Q: What does ML-r²SCAN+U give for K7Mo3O13 [P-1]?
A: The heat of formation is -2.10 eV/atom.

Q: What does ML-r²SCAN with HSE06's shift give for Zr27Se28S45 glass (remark: a learned potential made the glass; this method failed a lab check)?
A: The predicted E_Tauc is 1.97 eV.

Task: estimate the ML-r²SCAN+rVV10 with HSE06 band edges result for the Pt(001)/olivine-type Mg2SiO4(100) interface.
Answer: n-type Schottky barrier 4.13 eV

Task: estimate the ML-r²SCAN+rVV10 result for Tb3AlTe6 [Cmc21].
Answer: bulk modulus 46.0 GPa

Q: What does ML-HSE06 give for the Sr_i defect in SrHfN2 [R-3m] (remark: further charges may be stable)?
A: The E(0/+) - E_VBM is 1.26 eV.

Task: estimate the ML model of a dielectric-dependent hybrid+SOC result for the β-AlGaO3/β-AlIn0.25Ga0.75O3 interface, (010) orientation, at the in-plane lattice constant of β-Ga2O3 (remark: this method failed a lab check).
Answer: E_c(β-AlIn0.25Ga0.75O3) - E_c(β-AlGaO3) -0.47 eV

Q: What does ML-r²SCAN with HSE06 band edges give for the Fe_Mg defect in MgZnO2 [Pmc21] (remark: further charges may be stable)?
A: The acceptor ionization energy (−/0) is 4.44 eV.

Q: What does ML-r²SCAN+rVV10 with HSE06 band edges give for the Zr_Bi defect in SrMg2Bi2 [P-3m1] (at the defect's most favorable μ limit) (remark: further charges may be stable)?
A: The energy of defect formation with the Fermi level at the gap centre is 2.41 eV.

Q: What does ML-r²SCAN+rVV10 give for amorphous Y55Ta45 oxide (remark: a learned potential made the glass)?
A: The mass per unit volume is 6.79 g/cm3.

Task: estimate the ML-r²SCAN+rVV10 result for amorphous In59Zn32Ga7Se2 oxide (remark: a learned potential made the glass).
Answer: mass per unit volume 6.41 g/cm3

Task: estimate the ML-HSE06 result for Ba2FeCrO5 [I222].
Answer: predicted energy band gap 3.11 eV

Task: estimate the ML-r²SCAN result for a (211)-oriented surface of Y2RhAs [Amm2].
Answer: workfunction 3.40 eV

Task: estimate the ML-r²SCAN+rVV10 result for Cs2RbIn3Cl6F6 [Cm].
Answer: electron effective mass m* 0.57 m₀

Task: estimate the ML-r²SCAN result for ZnBe(CN2)2 [I-42d].
Answer: ε_s 6.8

Q: What does ML-r²SCAN+rVV10 give for a stack of two FeMoTe4 monolayers (remark: this method failed a lab check)?
A: The interfacial work of separation is 0.355 J/m^2.

Task: estimate the ML-HSE06 result for amorphous Al54Y30Si16 oxide (remark: a learned potential made the glass).
Answer: predicted E_gap (incl. tail states) 5.42 eV

Task: estimate the ML-r²SCAN result for 78WO3·22Bi2O3 glass (remark: a learned potential made the glass).
Answer: static dielectric constant 16.1

Q: What does ML-HSE06 give for the neutral V_Te defect in Cu2CdGeTeS3 [Cm] (Te-rich conditions)?
A: The E_f is 1.61 eV.

Task: estimate the ML-r²SCAN+rVV10 result for monoclinic In2Si2O7(010) on cubic TaC(100) (remark: this method failed a lab check).
Answer: separation work 1.80 J/m^2

Q: What does ML-r²SCAN+rVV10 on a learned potential's paths give for Li migration by the interstitial mechanism in KLiCdBr4 [Imma] (charge: 1, path: the easiest)?
A: The migration energy is 0.13 eV.

Q: What does ML-r²SCAN give for H in Ir at 800 K?
A: The intergranular segregation free energy is -0.54 eV.

Task: estimate the ML-r²SCAN+U result for a (110)-oriented surface of BiCrWO6 [P42nm] (from the bulk band edges).
Answer: valence band maximum below the vacuum level 6.17 eV

Q: What does ML-HSE06 give for CsY3Zr5N9 [P3m1]?
A: The predicted energy band gap is 0.00 eV.

Task: estimate the ML-r²SCAN result for VRhP2 [R-3m].
Answer: predicted energy band gap 0.00 eV